ML-r²SCAN+rVV10 gives glassy (HfO2)0.38(TiO2)0.35(ZrO2)0.27 (remark: a learned potential made the glass) a formation energy E_f of -3.57 eV atom⁻¹.
ML-r²SCAN+rVV10 gives glassy (SiO2)0.513(B2O3)0.218(TiO2)0.205(Al2O3)0.064 (remark: a learned potential made the glass) a formation energy E_f of -2.88 eV atom⁻¹.
ML-r²SCAN+rVV10 gives non-crystalline Al$_{0.55}$La$_{0.31}$Si$_{0.14}$O$_{x}$N$_{y}$ (N/(N+O) = 0.39) (remark: a learned potential made the glass) a formation energy E_f of -2.57 eV atom⁻¹.
ML-r²SCAN+rVV10 gives glassy Hf43La19Te38 (remark: a learned potential made the glass) a formation energy E_f of -0.77 eV atom⁻¹.
ML-r²SCAN+rVV10 predicts that glassy Ge17As10Te44Se29 (remark: a learned potential made the glass) has a formation energy E_f of -0.01 eV atom⁻¹.
ML-r²SCAN+rVV10 predicts that glassy (SiO2)0.453(TiO2)0.384(Nb2O5)0.163 (remark: a learned potential made the glass) has a formation energy E_f of -3.01 eV atom⁻¹.
ML-r²SCAN+rVV10 predicts that glassy (GeO2)0.621(In2O3)0.303(Li2O)0.076 (remark: a learned potential made the glass) has a formation energy E_f of -1.81 eV atom⁻¹.
ML-r²SCAN+rVV10 predicts that glassy Ag13Ge22Sb12Te53 (remark: a learned potential made the glass) has a formation energy E_f of 0.04 eV atom⁻¹.
ML-r²SCAN+rVV10 gives glassy NbO1.41N0.726 (remark: a learned potential made the glass) a formation energy E_f of -2.24 eV atom⁻¹.
ML-r²SCAN+rVV10 predicts that glassy Ga14Ge24As35Sb27 (remark: a learned potential made the glass) has a formation energy E_f of 0.01 eV atom⁻¹.
ML-r²SCAN+rVV10 gives glassy Al18Te82 (remark: a learned potential made the glass) a formation energy E_f of -0.10 eV atom⁻¹.
ML-r²SCAN+rVV10 predicts that amorphous Si62S38 (remark: a learned potential made the glass) has a formation energy E_f of -0.23 eV atom⁻¹.
ML-r²SCAN+rVV10 predicts that glassy Si0.92Al0.08O1.042N0.612 (remark: a learned potential made the glass) has a formation energy E_f of -2.17 eV atom⁻¹.
ML-r²SCAN+rVV10 gives glassy As22Sb15Te28Se35 (remark: a learned potential made the glass) a formation energy E_f of -0.01 eV atom⁻¹.
ML-r²SCAN+rVV10 gives amorphous Bi71Ta29 oxide (remark: a learned potential made the glass) a formation energy E_f of -1.97 eV atom⁻¹.
ML-DFT-r2SCAN predicts that melt-quenched amorphous Mo41W35Ta24 (remark: a learned potential made the glass) has a formation energy E_f of 0.30 eV atom⁻¹.
ML-r²SCAN+rVV10 predicts that amorphous La76Cu24 oxide (remark: a learned potential made the glass) has a formation energy E_f of -3.22 eV atom⁻¹.
ML-r²SCAN+rVV10 gives glassy (La2O3)0.299(HfO2)0.39(SiO2)0.312 (remark: a learned potential made the glass) a formation energy E_f of -3.61 eV atom⁻¹.
ML-r²SCAN+rVV10 predicts that glassy C68H32 (at.%, ρ = 2.246 g/cm³) (remark: a learned potential made the glass) has a formation energy E_f of 0.28 eV atom⁻¹.
ML-r²SCAN+rVV10 predicts that amorphous B3In1Te96 (remark: a learned potential made the glass) has a formation energy E_f of 0.12 eV atom⁻¹.
ML-r²SCAN+rVV10 gives glassy Hf0.62Al0.38O0.777N0.689 (remark: a learned potential made the glass) a formation energy E_f of -2.57 eV atom⁻¹.
ML-r²SCAN+rVV10 gives amorphous La75B14Ti11 oxide (remark: a learned potential made the glass) a formation energy E_f of -3.57 eV atom⁻¹.
ML-DFT-r2SCAN gives amorphous Ni28W61B11 (remark: a learned potential made the glass) a formation energy E_f of 0.21 eV atom⁻¹.
ML-DFT-r2SCAN gives amorphous Mo61Ni39 (remark: a learned potential made the glass) a formation energy E_f of 0.20 eV atom⁻¹.
ML-r²SCAN+rVV10 gives glassy Hf0.96La0.04O0.268N1.141 (remark: a learned potential made the glass) a formation energy E_f of -2.14 eV atom⁻¹.
ML-r²SCAN+rVV10 predicts that glassy As28Te7Se65 (remark: a learned potential made the glass) has a formation energy E_f of 0.00 eV atom⁻¹.
ML-r²SCAN+rVV10 predicts that amorphous Ge31Sn13Se56 (remark: a learned potential made the glass) has a formation energy E_f of -0.22 eV atom⁻¹.
ML-r²SCAN+rVV10 gives glassy Ta33Si18Sb23S26 (remark: a learned potential made the glass) a formation energy E_f of -0.33 eV atom⁻¹.
ML-r²SCAN+rVV10 predicts that amorphous Ge9Se44S47 (remark: a learned potential made the glass) has a formation energy E_f of 0.02 eV atom⁻¹.
ML-r²SCAN+rVV10 predicts that amorphous Ca86Bi14 oxide (remark: a learned potential made the glass) has a formation energy E_f of -2.70 eV atom⁻¹.
ML-DFT-r2SCAN gives melt-quenched amorphous Ni83Y9Co5B3 (remark: a learned potential made the glass) a formation energy E_f of -0.03 eV atom⁻¹.
ML-DFT-r2SCAN predicts that glassy Nb31B69 (remark: a learned potential made the glass) has a formation energy E_f of -0.32 eV atom⁻¹.